Learned estimates of DFT results for possibly hypothetical materials (not simulated directly)

Ti3Rh/amorphous SiO2 by ML-r²SCAN (remark: a learned potential made the glass; this method failed a lab check) => effective metal work function 3.78 eV
In/amorphous Al2O3, interfacial oxygen 4.5 nm⁻² by ML-r²SCAN (remark: a learned potential made the glass; this method failed a lab check) => effective metal work function 4.80 eV
BeCu2Sn17TeS35(10-17) surface (R3m, rhombohedral) by ML-r²SCAN => surface energy 0.34 J/m²
Tl2ZnHfO6 (R3, rhombohedral) by ML-r2SCAN+U => CBM effective mass 0.262 m_e
scandium tellurate (P2_1/c, monoclinic), native O interstitial (O_{i}) by ML-r2SCAN with HSE06 band edges (remark: further charges may be stable) => trap level Et − Ev (+1/0) 1.51 eV
CoTiTe2 (Cmce, orthorhombic) by ML-r2SCAN+rVV10 => unscreened plasma frequency 1.37 eV
Y3Au/amorphous Al2O3 by ML-r²SCAN (remark: a learned potential made the glass; this method failed a lab check) => effective metal work function 3.40 eV
ZnPt3O7 (C2, monoclinic) by ML-r²SCAN => CBM effective mass 1.30 m_e
MgSn2O3 (Pnma, orthorhombic), O-site vacancy (V_{O}) by ML-r2SCAN with HSE06 band edges (remark: further charges may be stable) => trap level Et − Ev (+1/0) 0.59 eV
Ba3In3N5 (P-1, triclinic) by ML-r²SCAN (remark: without LO-TO splitting) => highest Γ-point phonon frequency 625 1/cm
Fm-3m Ag(100) on Fm-3m UN2(110) by ML-r2SCAN+rVV10 (remark: this method failed a lab check) => work of separation 1.43 J/m²
Be3Zn/amorphous HfO2, interfacial oxygen 4.5 nm⁻² by ML-r²SCAN (remark: a learned potential made the glass; this method failed a lab check) => effective metal work function 3.57 eV